Output of a DFT surrogate for possibly hypothetical materials:

According to ML-r²SCAN+rVV10, quasi-harmonic to first order, orthorhombic Zn₂Ag₄Zr₃ [Cccm, No. 66] has a mean linear thermal expansion coefficient at 300 K from r2SCAN of 13 ×10⁻⁶ K⁻¹. According to ML-r²SCAN, quasi-harmonic to first order, ScVCrAu [F-43m] has a mean linear thermal expansion coefficient at 300 K from r2SCAN of 14 ×10⁻⁶ K⁻¹. According to ML-DFT-r2SCAN, orthorhombic LiB₉N [Cmcm, No. 63] has a direction-averaged coefficient of linear thermal expansion (CLTE) at 300 K of 5 ×10⁻⁶ K⁻¹. At the ML-DFT-r2SCAN level, cubic GaNb₃C [Pm3̄m, No. 221] shows a direction-averaged coefficient of linear thermal expansion (CLTE) at 300 K of 6 ×10⁻⁶ K⁻¹. At the ML-DFT-r2SCAN level, orthorhombic KHgC₂N₂I [Cmcm, No. 63] shows a direction-averaged coefficient of linear thermal expansion (CLTE) at 300 K of 29 ×10⁻⁶ K⁻¹. At the ML-r²SCAN, quasi-harmonic to first order level, orthorhombic Rh₂W [Immm, No. 71] shows a mean linear thermal expansion coefficient at 300 K from r2SCAN of 7 ×10⁻⁶ K⁻¹. At the ML-DFT-r2SCAN level, hexagonal TaCa₇N₈ [P6̄m2, No. 187] shows a direction-averaged coefficient of linear thermal expansion (CLTE) at 300 K of 11 ×10⁻⁶ K⁻¹. According to ML-DFT-r2SCAN, PdGa [Pnma] has a direction-averaged coefficient of linear thermal expansion (CLTE) at 300 K of 14 ×10⁻⁶ K⁻¹. At the ML-DFT-r2SCAN level, tetragonal CuCo₇Hf₂Ge₅ [P4mm, No. 99] shows a direction-averaged coefficient of linear thermal expansion (CLTE) at 300 K of 11 ×10⁻⁶ K⁻¹. According to ML-DFT-r2SCAN, rhombohedral Sn₃Ca₂O₈ [R3̄, No. 148] has a direction-averaged coefficient of linear thermal expansion (CLTE) at 300 K of 6 ×10⁻⁶ K⁻¹. According to ML-r²SCAN, quasi-harmonic to first order, monoclinic Mn₃CoN₄ [C2/m, No. 12] has a mean linear thermal expansion coefficient at 300 K from r2SCAN of 10 ×10⁻⁶ K⁻¹. At the ML-r²SCAN, quasi-harmonic to first order level, Ba6H8S [R-3] shows a mean linear thermal expansion coefficient at 300 K from r2SCAN of 19 ×10⁻⁶ K⁻¹. At the ML-r²SCAN, quasi-harmonic to first order level, orthorhombic CrV₃TiSeN₄ [Cmm2, No. 35] shows a mean linear thermal expansion coefficient at 300 K from r2SCAN of 7 ×10⁻⁶ K⁻¹. According to ML-r²SCAN, quasi-harmonic to first order, monoclinic Sr₃Ba₃Cl₄F₈ [P2₁/m, No. 11] has a mean linear thermal expansion coefficient at 300 K from r2SCAN of 21 ×10⁻⁶ K⁻¹. At the ML-r²SCAN, quasi-harmonic to first order level, orthorhombic Zr₃Fe₂Si₃NiMo₂ [Amm2, No. 38] shows a mean linear thermal expansion coefficient at 300 K from r2SCAN of 7 ×10⁻⁶ K⁻¹. According to ML-DFT-r2SCAN, orthorhombic Hf₂CuGe₂Se₆ [Pmn2₁, No. 31] has a direction-averaged coefficient of linear thermal expansion (CLTE) at 300 K of 14 ×10⁻⁶ K⁻¹. At the ML-r²SCAN, quasi-harmonic to first order level, Hf2V3C4 [C2/m] shows a mean linear thermal expansion coefficient at 300 K from r2SCAN of 6 ×10⁻⁶ K⁻¹. At the ML-r²SCAN, quasi-harmonic to first order level, rhombohedral Pd₉Sr₈Ca₇ [R3̄m, No. 166] shows a mean linear thermal expansion coefficient at 300 K from r2SCAN of 16 ×10⁻⁶ K⁻¹. According to ML-DFT-r2SCAN, cubic Tc₂WNb [Fm3̄m, No. 225] has a direction-averaged coefficient of linear thermal expansion (CLTE) at 300 K of 6 ×10⁻⁶ K⁻¹. According to ML-r²SCAN, quasi-harmonic to first order, Ba3(AsS4)2 [R-3m] has a mean linear thermal expansion coefficient at 300 K from r2SCAN of 21 ×10⁻⁶ K⁻¹. According to ML-r²SCAN+rVV10, monoclinic C₄H₆S₄ [P2₁/c, No. 14] has a direction-averaged coefficient of linear thermal expansion (CLTE) at 300 K of 26 ×10⁻⁶ K⁻¹. According to ML-r²SCAN, quasi-harmonic to first order, tetragonal Pu₂Si₃ [I4̄m2, No. 119] has a mean linear thermal expansion coefficient at 300 K from r2SCAN of 12 ×10⁻⁶ K⁻¹. According to ML-r²SCAN, quasi-harmonic to first order, tetragonal Ni₃CoSb₈ [P4/mbm, No. 127] has a mean linear thermal expansion coefficient at 300 K from r2SCAN of 12 ×10⁻⁶ K⁻¹. According to ML-r²SCAN, quasi-harmonic to first order, rhombohedral Gd₂La₂As₇P₇ [R3̄m, No. 166] has a mean linear thermal expansion coefficient at 300 K from r2SCAN of 9 ×10⁻⁶ K⁻¹.